Surrogate-model predictions

α-Al2O3, Si-on-Al substitution in the first coordination shell of the Fe_i defect
functional: ML-HSE06
remark: shallow levels aren't counted
transition level for -1/-3 relative to the VBM: 7.75 eV

monoclinic Ga2O3, one Ta atom in place of a host Ga atom paired with a single N interstitial at nearest-neighbour distance
functional: surrogate HSE06
remark: shallow levels aren't counted
+3/+1 level relative to the VBM: 1.4 eV